Estimated by a model fitted to DFT

* cubic ErSb (100) on cubic PbS (110): estimated r2SCAN+rVV10 (remark: this method failed a lab check: work of separation) work of separation 0.72 J/m²
* Os (0001) in contact with rock salt-type TiC (001): estimated r2SCAN+rVV10 (remark: this method has passed no lab check, and failed one on pairs that react) work of separation 3.7 J/m²
* orthorhombic TiSi (001) on hexagonal Hf (0001): estimated r2SCAN+rVV10 work of separation 3.57 J/m²
* R-3m Bi4Se3(0001) on F-43m BP(111)B: estimated r2SCAN+rVV10 (remark: this method failed a lab check: work of separation) work of separation 0.65 J/m²